Approximate values from a learned model for materials that may not exist.

ML-r2SCAN run on La2Al3Ga3B2 (Pmmm) finished: reflectance (450 nm) = 59 %
ML-r2SCAN run on MgAu4Li (C2/m) finished: reflectance (450 nm) = 58 %
ML-r2SCAN run on Sc5Ni5Pt2Rh8 (P4/mmm) finished: reflectance (450 nm) = 57 %
ML-r2SCAN run on In3Sn3P2Rh8 (P-43m) finished: reflectance (450 nm) = 48 %
ML-r2SCAN run on Ca5Pd2As (I4/mcm) finished: reflectance (450 nm) = 37 %
ML-r2SCAN run on FeCoCu2Be3 (P-3) finished: reflectance (450 nm) = 54 %
ML-r2SCAN run on NbNi4As2 (P4_2/mnm) finished: reflectance (450 nm) = 47 %
ML-r2SCAN run on V6GeSb (Pm-3) finished: reflectance (450 nm) = 58 %
ML-r2SCAN run on Hf8UPtO4 (Cmcm) finished: reflectance (450 nm) = 50 %
ML-r2SCAN run on Nb5VRu6 (Immm) finished: reflectance (450 nm) = 61 %
ML-r2SCAN run on Ta7Cu3NiPd18Pt7 (P4/mmm) finished: reflectance (450 nm) = 59 %
ML-r2SCAN run on CaAu2Ga2 (P4/nmm) finished: reflectance (450 nm) = 66 %